# Approximate values from a learned model for materials that may not exist (not calculations)

crystal & space group & method & bulk resistivity at room temperature [uOhm cm] \\
\hline
MoIr$_5$Pt$_3$ & Imm2 & ML-DFT (r2SCAN) & 20.9 \\
Ni$_2$RuPt & I4/mmm & ML-DFT-PBEsol & 13.7 \\